Formula; Symmetry; Case; Functional; Remark; Result
Rh2Sn; Immm; (110) face; ML-DFT-r2SCAN; -; surface energy per unit area 1.47 J m-2
Ge59As9Te28Se4 glass (at.%); -; -; ML-r2SCAN+rVV10; a learned potential made the glass; modulus of elasticity 41.2 GPa
NbAl3 on CdTe(001); -; -; ML-r2SCAN with HSE06 band edges; this method failed a lab check; n-type Schottky barrier height 0.25 eV
rhodium containing dissolved aluminum at 550 kelvin; -; -; ML-DFT-r2SCAN; -; free energy of solute segregation to grain boundaries -0.18 eV
Mg0.75Hg0.25Se/Ga0.6875Al0.3125Sb interface, strained to In0.125Al0.875Sb (001); -; -; ML-HSE06 + SOC; this method failed a lab check; conduction band lineup (Al0.3125Ga0.6875Sb measured from Hg0.25Mg0.75Se) 0.51 eV
Au(111)/single-layer WSSe (Se side down) junction; -; -; ML-r2SCAN+rVV10; -; Wad (unrelaxed) 0.60 J m-2
O12SiV5; P2/m; -; ML-r2SCAN+U; -; estimated electronic band gap 0.38 eV
MoN–Ge(100) interface; -; -; ML-DFT-r2SCAN; -; specific interface energy γi -2.06 J m-2
Ag5Al3; P1; -; ML-DFT-r2SCAN; -; bare plasma frequency ωpl 6.13 eV
Fm-3m CoSi2(110) contact on R-3m NaInS2(10-14); -; -; ML-r2SCAN+rVV10 with HSE06 band edges; this method failed a lab check; n-type Schottky barrier height 0.54 eV
CuAuIn2S4; Fmm2; Mn on Cu's site; ML-DFT-HSE06; further charges may be stable; (+1/0) defect level above the top of the valence band 1.69 eV
ClLi4N; I4_1/a; -; ML-DFT-r2SCAN; -; static εr 10.0
Cu2HgGeS4; Pmn21; temperature: 300; ML-r2SCAN+rVV10; -; isotropic average of the lattice thermal conductivity tensor at 300 K without isotopic disorder (phonon Boltzmann equation, r2SCAN meta-GGA) 1.66 W m⁻¹ K⁻¹
amorphous Hf54P46 oxide; -; -; ML-DFT-r2SCAN; a learned potential made the glass; zero-frequency dielectric constant 9.4
CsLaO2; R-3c; (01-12) face; ML-r2SCAN+rVV10; -; VBM depth below vacuum 2.94 eV
amorphous Si67Fe33 oxynitride with 63% N; -; -; ML-r2SCAN with HSE06's shift; "a learned potential made the glass; this method failed a lab check"; estimated Tauc optical gap 3.72 eV
Ir2Mg4Pd3; Fm-3m; (111) face; ML-DFT-r2SCAN; -; surface energy per unit area 1.59 J m-2
amorphous HfSiO4/crystalline NbN interface, interfacial oxygen 7 nm⁻²; -; -; ML-DFT-r2SCAN; "a learned potential made the glass; this method failed a lab check"; effective work function 5.69 eV
Bi; C2/m; dilute limit of Pt doping; ML-r2SCAN+rVV10; -; impurity solution energy relative to its pure element 0.30 eV
GaSi5Ti8V2; P4/nmm; -; ML-DFT-r2SCAN; -; shear modulus 90 GPa
F6FeRb; R-3m; -; ML-r2SCAN+U; -; electron band mass 10.0 m0
amorphous ZrO2/Pd3Lu interface; -; -; ML-DFT-r2SCAN; "a learned potential made the glass; this method failed a lab check"; effective work function 4.23 eV
AlP0.8125As0.1875/Al0.25Ga0.75As0.125P0.875 interface, strained to GaP (001); -; -; ML-HSE06 + SOC; this method failed a lab check; conduction band lineup (Al0.25Ga0.75As0.125P0.875 measured from AlAs0.1875P0.8125) 0.47 eV
AlHO5PRb; P-1; -; ML-DFT-r2SCAN; -; optical permittivity ε_opt 2.48